A fitted model's guesses for known or invented materials (not simulated directly):

We ran ML-r2SCAN+rVV10 on the β-silicon nitride-structured Si$_3$N$_4$(10$\bar{1}$0)/Re(0001) interface (remark: this method failed a lab check) and found that its reversible work per unit area to separate the interface into two free surfaces is 2.7 J/m².

We ran ML-r2SCAN+rVV10 on the YAlO$_3$(010)/Ta(110) interface (remark: this method failed a lab check) and found that its reversible work per unit area to separate the interface into two free surfaces is 2.8 J/m².